A fitted model's guesses (not first-principles results).

When Pd23AuSb12Te12 (No. 146) is calculated with ML-r²SCAN, the formation enthalpy is -0.38 eV atom⁻¹.
When Al_{Ba} in Ba3Al2As4 (No. 15) is calculated with ML-HSE06 (remark: further charges may be stable), the (0/+) thermodynamic transition level above the valence band edge is 0.92 eV.
We ran ML-r²SCAN+U on Ni3(PO4)2 (No. 64) and found that its electron effective mass is 12.1 m_e.
When Tl6TeO6 (11-20) (No. 148) (from the bulk band edges) is calculated with ML-r²SCAN, the ionization potential is 4.85 eV.
We ran ML-r²SCAN on BaSr3Cu4O8 (No. 1) and found that its estimated Eg is 0.36 eV.
When C8H12Br4Se (No. 2) is calculated with ML-HSE06, the estimated Eg is 3.25 eV.
We ran ML-r²SCAN on CrNi5 (No. 191) and found that its B0 is 196 GPa.
When a-SiAlYON (22 at.% Si, 8.6 at.% Al, 8.6 at.% Y, 42.5 at.% O and 18.2 at.% N) is calculated with ML-r²SCAN+rVV10 (remark: a learned potential made the glass), the energy of formation ΔEf is -2.61 eV atom⁻¹.
We ran ML-HSE06 on CuSc3O6 (No. 74) and found that its high-frequency dielectric constant ε∞ is 4.96.
We ran ML-r²SCAN on amorphous Zn69Hf18Mg13 oxide (remark: a learned potential made the glass) and found that its static dielectric constant is 14.0.
When Be2ZnGe8IrPt12 (100) (No. 99) is calculated with ML-r²SCAN, the surface energy γ is 1.24 J/m2.
When SrRh6Al6 (No. 71) is calculated with ML-r²SCAN, the formation enthalpy is -0.85 eV atom⁻¹.
When KNa2AlO3 (No. 62) is calculated with ML-r²SCAN+rVV10, the estimated Eg is 3.71 eV.
We ran ML-r²SCAN on amorphous Si62La29Ti9 oxide (remark: a learned potential made the glass) and found that its estimated electronic gap counting tail states is 3.63 eV.
We ran ML-r²SCAN on Ni–Al–P metallic glass (48 at.% Ni, 34 at.% Al and 18 at.% P) (remark: a learned potential made the glass) and found that its energy of formation ΔEf is -0.49 eV atom⁻¹.
When orthorhombic CaZrO3(010)/cubic LaAlO3(100), lattice match 3 is calculated with ML-r²SCAN+rVV10 (remark: this method failed a lab check), the ideal work of separation is 3.19 J/m2.
When amorphous Zr70Sr25Sc5 oxynitride with 20% N is calculated with ML-r²SCAN+rVV10 (remark: a learned potential made the glass), the density is 5.08 g/cc.
When Be6GaH4PtF15 (No. 8) is calculated with ML-r²SCAN+rVV10, averaged at 300 K, the average effective mass of holes is 13.3 m_e.
When the Ge/Si1−xGex (x = 0.84375) heterojunction, pseudomorphic on Si0.40625Ge0.59375(001) is calculated with ML-HSE06 + spin-orbit coupling (remark: this method failed a lab check), the valence band discontinuity ΔEv (positive if higher in Ge) is 0.17 eV.
We ran ML-r²SCAN on a learned potential's paths on O migration by the vacancy mechanism in Sr2Pa2O7 (P21) (charge: -2, path: the easiest) and found that its E_mig is 0.60 eV.
When Ag vacancy hopping in wurtz-stannite Ag2CdSiS4 (ion charge: 1, path: the easiest) is calculated with ML-r²SCAN on a learned potential's paths, the E_mig is 0.50 eV.
We ran ML-r²SCAN+rVV10 on AgInSnSe4 (110) (No. 82) and found that its surface energy γ is 0.59 J/m2.
When a cubic InSb(110)/hexagonal AlN(0001)A stack is calculated with ML-r²SCAN+rVV10 with HSE06 band edges, the valence band discontinuity ΔEv (positive if higher in InSb) is 2.67 eV.
We ran ML-r²SCAN+rVV10 on Ba4As2O (001) (No. 139) and found that its ionization potential is 2.80 eV.